Rough figures, taken from calculations and perturbed at random.

In the approximate HSE06 description of hydrogen at an interstitial site (H_i) in zircon-type ZrSiO4, the metastable E_CBM - E(0/+) is about 0.9 eV.
For the vacancy–hafnium complex (V_Ga–Hf_In) in InGaZnO4 (IGZO) (P2/m, monoclinic, ordered alloy) (remark: Hf_In–v_Ga can rearrange into a lower defect), the E(2-/-) - E_VBM at the approximate r2SCAN level of theory is 0.48 eV.
Checked the approximate HSE06 pair binding energy (Ga_In^{0} + N_O^{3+} ⇌ (Ga_In–N_O)^{3+}, isolated defects minus complex) for Ga on In's site next to N on O's site in bixbyite In2O3 (Ia-3) and got 1.4 eV.
Using approximate HSE06, we find that the E_CBM - E(2-/0) for the copper–magnesium complex (Cu_i–Mg_Al) in α-aluminum oxide (remark: the host may rearrange around Mg_Al–Cu_i(-2); Mg_Al–Cu_i can rearrange into a lower defect) is 0.25 eV.
Property: migration barrier for 3D percolation; system: oxygen hopping between interstitial positions in zinc-blende aluminum arsenide (F-43m, cubic, charge state 0) (remark: The program warned of excitonic_instability at the lowest form or on the highest hop, so an electronic state may not be the lowest); approximate HSE06 value: 1.19 eV.
With the approximate r2SCAN functional, the pair binding energy (O_C^{2+} + N_i^{-} ⇌ (O_C–N_i)^{+}, isolated defects minus complex) for the nitrogen–oxygen complex (N_i–O_C) in 4H-silicon carbide (remark: O_C–N_i(+1) can rearrange into a lower defect; O_C–N_i can rearrange into a lower defect; N_i can rearrange into a lower defect) works out to 2.90 eV.
